Machine-learning estimates, not calculations

{"formula": "Ba3Nb2O8(01-12) on a CuGaS2(101) substrate", "xc": "surrogate r2SCAN+rVV10", "work of separation [J/m²]": 0.9}
{"formula": "La4Ti3O12(10-14) on a Rh2O3(100) substrate", "xc": "surrogate r2SCAN+rVV10", "work of separation [J/m²]": 1.75}
{"formula": "Ag(100) on an AlInAs2(112) [zincblende (110)] substrate", "xc": "surrogate r2SCAN+rVV10", "remark": "this method failed a lab check: work of separation", "work of separation [J/m²]": 1.19}
{"formula": "LaRh2(110) on a Ti2AlN(0001) substrate", "xc": "surrogate r2SCAN+rVV10", "work of separation [J/m²]": 4.45}
{"formula": "TaB(010) on an AgCd2GaS4(010) substrate", "xc": "surrogate r2SCAN+rVV10", "remark": "this method failed a lab check: work of separation", "work of separation [J/m²]": 2.49}
{"formula": "C2/m TaTe2(20-1) on Pnma MoO3(100)", "xc": "surrogate r2SCAN+rVV10", "remark": "this method failed a lab check: work of separation", "work of separation [J/m²]": 0.25}
{"formula": "Au(110) on an YN(100) substrate", "xc": "surrogate r2SCAN+rVV10", "remark": "this method failed a lab check: work of separation", "work of separation [J/m²]": 1.44}
{"formula": "Sm(0001) on a CuGaS2(101) substrate", "xc": "surrogate r2SCAN+rVV10", "remark": "this method failed a lab check: work of separation", "work of separation [J/m²]": 2.54}